Estimated by a model fitted to DFT

1. tetragonal Ti5Se4(100)/fcc Pd(111) interface: ML-estimated r2SCAN+rVV10 ideal work of separation (W_sep) 2.34 J/m^2